Formula, Method, Remark, Valence offset (film less substrate) [eV]
orthorhombic Bi2SiO5 (100)/tetragonal Cu2CdSnS4 (001) heterostructure, ML-r2SCAN+rVV10 with HSE06 band edges, -, -2.50
"zircon-type TbPO4 (100)/cubic GaAs (111)A heterostructure, lattice match 3", ML-r2SCAN+rVV10 with HSE06 band edges, 4f levels left out, -4.52
P-3m1 CaZn2P2(0001) on Fm-3m Rb2PtCl6(100), ML-r2SCAN+rVV10 with HSE06 band edges, -, 2.38
tetragonal Ag2BaGeS4 (100)/corundum-type Mg4Nb2O9 (0001) heterostructure, ML-r2SCAN+rVV10 with HSE06 band edges, -, 1.33
orthorhombic AgCu2PS4 (110)/tetragonal SnS2 (100) heterostructure, ML-r2SCAN+rVV10 with HSE06 band edges, -, 1.38
cubic AlAs (110)/tetragonal AgGaS2 (110) heterostructure, ML-r2SCAN+rVV10 with HSE06 band edges, -, 0.72
"3R-CuCrO2 (01-12)/tetragonal PtS (112) heterostructure, lattice match 2", ML-r2SCAN+rVV10 with HSE06 band edges, -, -0.68
orthorhombic AgCuS (010)/cubic ZnSe2 (100) heterostructure, ML-r2SCAN+rVV10 with HSE06 band edges, -, 0.03
cubic MgAl2O4 (110)/cubic C (110) heterostructure, ML-r2SCAN+rVV10 with HSE06 band edges, -, -2.26
tetragonal PdS (001)/trirutile-type MgTa2O6 (100) heterostructure, ML-r2SCAN+rVV10 with HSE06 band edges, -, 2.91
"P-4m2 AlGaAs2(112) [zincblende (110)] on P63/mmc LaSeF(10-12), fit 2", ML-r2SCAN+rVV10 with HSE06 band edges, -, 1.28
rhombohedral NaInS2 (10-14)/cubic SiGe (110) heterostructure, ML-r2SCAN+rVV10 with HSE06 band edges, -, -2.35
rhombohedral CuAlO2 (01-12)/tetragonal InGaP2 (100) [zincblende (110)] heterostructure, ML-r2SCAN+rVV10 with HSE06 band edges, -, -0.72
cubic SrF2 (111)/cubic BN (100) heterostructure, ML-r2SCAN+rVV10 with HSE06 band edges, -, -4.83
tetragonal PdSe (001)/B3 BeTe (110) heterostructure, ML-r2SCAN+rVV10 with HSE06 band edges, -, -0.12
ferroelectric orthorhombic HfO2 (100)/tetragonal XeF2 (101) heterostructure, ML-r2SCAN+rVV10 with HSE06 band edges, -, 0.58
tetragonal Ba3In2O6 (001)/cuprite Cu2O (111) heterostructure, ML-r2SCAN+rVV10 with HSE06 band edges, -, -1.17
P-1 Mg2V2O7(001) on F-43m AlAs(110), ML-r2SCAN+rVV10 with HSE06 band edges, -, -3.41
"cubic LaP (100)/cubic Si (110) heterostructure, lattice match 2", ML-r2SCAN+rVV10 with HSE06 band edges, -, 0.20
C2/m MgV2O6(001) on Pna21 MgSiN2(100), ML-r2SCAN+rVV10 with HSE06 band edges, -, -1.74
SiO2 (001) [P4_12_12]/tetragonal CdZnTe2 (100) [zincblende (110)] heterostructure, ML-r2SCAN+rVV10 with HSE06 band edges, -, -3.56
cubic LiI (100)/cubic PbS (111) heterostructure, ML-r2SCAN+rVV10 with HSE06 band edges, -, -2.12
cubic Ca3BiN (100)/cubic BaO (100) heterostructure, ML-r2SCAN+rVV10 with HSE06 band edges, -, 3.16
"Pnma LaFeO3(100) on I4/m Ga2Te5(101), fit 2", ML-r2SCAN+rVV10 with HSE06 band edges, -, -1.90
cubic AlSb (100)/orthorhombic CaTiO3 (010) heterostructure, ML-r2SCAN+rVV10 with HSE06 band edges, -, 3.56
"cubic C (100)/orthorhombic Ca2Ge (100) heterostructure, lattice match 2", ML-r2SCAN+rVV10 with HSE06 band edges, -, -1.19
orthorhombic MgTe2O5 (110)/hexagonal MoTe2 (0001) heterostructure, ML-r2SCAN+rVV10 with HSE06 band edges, -, -0.83
cubic MgAl2O4 (110)/tetragonal AlInAs2 (001) [zincblende (100)] heterostructure, ML-r2SCAN+rVV10 with HSE06 band edges, -, -3.60
P42/mnm TiO2(100) on P-3m1 BaMg2P2(0001), ML-r2SCAN+rVV10 with HSE06 band edges, -, -2.81
"kesterite-type Cu2ZnGeTe4 (001)/cubic Si (100) heterostructure, lattice match 2", ML-r2SCAN+rVV10 with HSE06 band edges, -, 0.30
tetragonal Cu2ZnGeSe4 (101)/orthorhombic FeP2 (101) heterostructure, ML-r2SCAN+rVV10 with HSE06 band edges, -, 0.15
"F-43m InP(110) on Fd-3m ZnAl2S4(110), fit 2", ML-r2SCAN+rVV10 with HSE06 band edges, -, 1.38